These calculated values have been blurred a little, so none is exact

Within approximate DFT-HSE06, the Li–N complex (Li<sub>i</sub>–N<sub>O</sub>) in m-HfO<sub>2</sub> (remark: N_O–Li_i(+6) may not be converged; N_O–Li_i(+5) may not be converged) is found to have a trap level E<sub>t</sub> − E<sub>v</sub> (+6/+5) of 0.41 eV.
Within approximate DFT-HSE06, Ga on Zr's site next to Nb on Zr's site in monoclinic ZrO2 (space group P21/c) is found to have a complex binding energy (positive means attraction) for Fermi level at the conduction band minimum of 0.04 eV.
Within approximate DFT-HSE06, C on O's site next to Zn on Al's site in α-Al2O3 (space group R-3c) is found to have a complex binding energy (positive means attraction) for Fermi level in the middle of the gap of 0.04 eV.